| Formula | Symmetry | Method | Remark | Result |
|---|---|---|---|---|
| spinel CdO<sub>4</sub>Rh<sub>2</sub> | - | ML-DFT (r2SCAN) | - | valence-band hole effective mass 4 m_0 |
| (10-1) monoclinic CoGe surface | #14 | ML-DFT (r2SCAN) | - | workfunction 4.7 eV |
| Si<sub>0.68</sub>Sc<sub>0.32</sub>O<sub>1.48</sub>N<sub>0.24</sub> glass | - | ML-r2SCAN+rVV10 | a learned potential made the glass | formation energy per atom -2.9 eV/atom |
| hexagonal Ni<sub>3</sub>N(10-11)/orthorhombic NdScO<sub>3</sub>(101) | - | ML-r2SCAN+rVV10 with HSE06 band edges | this method failed a lab check; 4f levels left out | n-type Schottky barrier height 2.9 eV |